However they are worded, all statements below give machine-learned estimates of the named method's results, not calculations or measurements. Some random noise has been added.

Next is the Bi(0001)/Al-terminated V2AlC(0001) (211 MAX type) interface with 7.8 F atoms per square nanometre (remark: this method has passed no lab check, and failed one on pairs that react), where ML-estimated r²SCAN+rVV10 puts the relaxed separation energy per unit area at 0.5 J m-2.
We consider the W(110)/YAlO3(010) (orthorhombic perovskite type) stack with 1.0e15 S atoms per square centimetre between the layers (remark: not checked against measurements), for which the ML-estimated r2SCAN meta-GGA interfacial work of separation (both surfaces relaxed, impurity retained by the one that binds it more strongly) is about 0.35 J m-2.
ML-estimated r2SCAN meta-GGA puts the minimum segregation energy (interface minus semiconductor interior, at the most favourable site) for a single Cr interstitial at the interface between CoSi2 and Si(111) (remark: an idealized interface) at -3.03 eV.
The ML-estimated r²SCAN+rVV10 functional places the work of separation (relaxed, with the impurity staying on whichever surface gives the lower energy) for Ir(111) on OsO2(110) (rutile type) with B at an areal density of 6.6 nm^-2 between them (remark: this method has passed no lab check, and failed one on pairs that react) at 3.32 J m-2.
Within ML-estimated r2SCAN meta-GGA, the interfacial work of separation (both surfaces relaxed, impurity retained by the one that binds it more strongly) for NiAl(110) on HfN(001) (rock salt type) with 13.1 B atoms per square nanometre between them (remark: not checked against measurements) comes to about 2.3 J m-2.
In this work, the sequential binding energy (energy with which the preformed neutral cluster holds one further neutral interstitial) for the vacancy-centred TeV cluster in silicon-I with an interstitial Cu atom attached at the ML-estimated HSE06 hybrid DFT level is 3.7 eV.
For P on O's site next to Zn on Ge's site in alpha-quartz GeO2 (P3121), the E_bind (neutral pair from neutral constituents, energy cost of separating the pair) at the ML-estimated HSE06 hybrid DFT level of theory is 4.83 eV.
For the relaxed film-substrate work of separation of CuPd(110) in contact with VN(001) (rock salt type) across an interface containing 2.7 atoms/nm² of Ti (remark: not checked against measurements), ML-estimated r2SCAN meta-GGA yields 1.48 J m-2.
[ML-estimated r2SCAN meta-GGA] The bulk-to-interface segregation energy for one Ag atom in an interstitial position at the plane of contact between PdSi and Si(110) (remark: an idealized interface) is -1.90 eV.
